# A fitted model's guesses for known or invented materials (not calculations)

crystal  method  remark  work of separation [J/m²]
Al2O3 (01-12) (R-3c) covered by NbN (10-11) (P-6m2)  ML-r²SCAN+rVV10  this method failed a lab check  2.26
BN (100) (F-43m) covered by Mo3Si (111) (Pm-3n), fit 2  ML-r²SCAN+rVV10  this method failed a lab check  4.11
KO (111) (Cmce) covered by Sb (0001) (R-3m)  ML-r²SCAN+rVV10  this method failed a lab check  0.27
InN (0001)A (P6_3mc) covered by SrCaGe (100) (Pnma)  ML-r²SCAN+rVV10  this method failed a lab check  2.15
TiGa3 (112) (I4/mmm) covered by NiAl (110) (Pm-3m)  ML-r²SCAN+rVV10  this method failed a lab check  2.85
R-3c CaCO3(10-11) on Pnna BiNbO4(100)  ML-r²SCAN+rVV10  this method failed a lab check  0.95
SrO2 (001) (I4/mmm) covered by Ag3Sn (001) (Pmmn)  ML-r²SCAN+rVV10  this method failed a lab check  0.71
Zn2SnO4 (100) (Imma) [spinel (110)] covered by BN (0001) (P6_3/mmc)  ML-r²SCAN+rVV10  this method failed a lab check  0.48
I4/mmm Ba2HfS4(001) on Fm-3m SrO(100)  ML-r²SCAN+rVV10  this method failed a lab check  0.49
SiC2N4 (111) (Pn-3m) covered by NaCl (110) (Fm-3m)  ML-r²SCAN+rVV10  this method failed a lab check  0.68
CuGaS2 (101) (I-42d) covered by NiB (110) (Cmcm)  ML-r²SCAN+rVV10  this method failed a lab check  1.56
Si2N2O (110) (Cmc2_1) covered by Ru7B3 (0001) (P6_3mc)  ML-r²SCAN+rVV10  this method failed a lab check  2.54
Pb2O3 (10-1) (P2_1/c) covered by MoC (10-11) (P-6m2)  ML-r²SCAN+rVV10  this method failed a lab check  3.52
P63/mmc Mg(0001) on Fm-3m KBr(100)  ML-r²SCAN+rVV10  this method failed a lab check  0.22
AgI (110) (F-43m) covered by PbS (110) (Fm-3m)  ML-r²SCAN+rVV10  this method failed a lab check  0.53
Na3OCl (100) (Pm-3m) covered by W5Si3 (101) (I4/mcm)  ML-r²SCAN+rVV10  this method failed a lab check  2.06